| Formula | Symmetry | System | Method | Remark | Result |
|---|---|---|---|---|---|
| (010)-oriented CdGaSbS surface | No. 31 | - | ML-r2SCAN+rVV10 | - | ionization potential 4.77 eV |
| Pb2MnCl6 (lead manganese chloride) | No. 147 | (0001) slab | ML-r2SCAN+rVV10 | - | ionization potential 7.02 eV |
| Ni4Zn8In intermetallic | No. 139 | (001) slab | ML-r²SCAN | - | work function 4.20 eV |
| amorphous silicon aluminum scandium oxide (Al/(Si+Al+Sc) = 0.39, Sc/(Si+Al+Sc) = 0.13) | - | - | an ML model of a learned potential | - | density 2.59 g/cm³ |
| C5H11PtO | No. 43 | - | ML-r2SCAN+rVV10 | - | hole mass 7.7 m_e |
| Ga24Sc7BN32 | No. 1 | - | ML-r2SCANh | - | formation energy -0.88 eV/atom |
| CaHf15O31 (calcium hafnium oxide) | No. 1 | - | ML-r²SCAN | - | bulk modulus 204 GPa |
| monolayer WSe2 covered by a-In0.8Ta0.2O1.7 | - | - | ML-r2SCAN with hybrid band edges | a learned potential made the glass; this method failed a lab check | electron barrier -1.01 eV |
| β-Al1.25Ga0.75O3/β-Al0.25In0.25Ga1.5O3, pseudomorphic on β-AlGaO3(−201) | - | - | an ML model of a dielectric-dependent hybrid+SOC | this method failed a lab check | electron barrier from the first layer into the second -1.04 eV |
| PdBi2 contact to monolayer MoS2 | - | - | ML-r2SCAN+rVV10 with HSE06 band edges | this method failed a lab check | electron barrier 0.24 eV |
| Hf2Rh3Mg5 intermetallic | No. 137 | - | ML-r²SCAN | - | shear modulus 38.9 GPa |
| interface between TaB2 and AlGaSb2 (110) | - | - | ML-r²SCAN | - | interface energy 1.23 J/m² |
| (N2H6)Br2·2H2O | No. 14 | - | ML-r2SCAN+rVV10 | - | electron effective mass 0.48 m_e |
| SrZn2(AsO4)2 | No. 148 | - | ML-HSE06, on the structure from r2SCAN+U | - | electronic permittivity 3.20 |
| amorphous Al68Ti19Ta13 oxide | - | - | ML-r2SCAN with HSE06's shift | a learned potential made the glass; this method failed a lab check | estimated Tauc gap 4.39 eV |
| Cs2EuP4O12 | No. 82 | - | ML-r²SCAN | - | electronic permittivity 2.63 |
| CsRb8Br (cesium rubidium bromide) | No. 139 | (114) slab | ML-r2SCAN+rVV10 | - | work function 2.07 eV |
| CaHf13Sb12O45 | No. 220 | - | ML-r²SCAN | - | shear modulus 69 GPa |
| amorphous Se-Te-Sb (39 at.% Te and 15 at.% Sb, balance Se) | - | - | ML-r2SCAN+rVV10 | a learned potential made the glass | density 5.29 g/cm³ |
| SrRuSbO6 | P312 | (0001) surface, from the bulk band edges | ML-HSE | - | ionization potential 5.03 eV |
| Ag (111) contact to monolayer SnSe2 | - | - | ML-r2SCAN+rVV10 with HSE06 band edges | this method failed a lab check | electron barrier 0.00 eV |
| Mg8Ga3NiSnPd15 | No. 25 | - | ML-r²SCAN | - | estimated band gap 0.00 eV |
| Sb2Te3 (0001) on a cubic LaAlO3 (110) substrate | - | - | ML-r2SCAN+rVV10 with HSE06 band edges | - | valence offset (film less substrate) 2.51 eV |
| CaAgMo2O8 | C2 | - | ML-r2SCAN+U | without LO-TO splitting | highest zone-center phonon 903 cm-1 |